A fitted model's guesses (not first-principles results).

ML-r2SCAN with hybrid band edges predicts that a-Mg₀.₉Po₀.₁O₁.₁ in contact with Ge (remark: a learned potential made the glass; this method failed a lab check) has a conduction-edge offset (Mg₀.₉Po₀.₁O₁.₁ relative to Ge) of 1.88 eV. ML-r2SCAN with HSE06 band edges predicts that Li substituting for Ca (Li_Ca) in Ba₃Ca₂Si₂N₆ (C2/c) (remark: further charges may be stable) has a charge-state transition level (-/0) referenced to the VBM of 0.48 eV.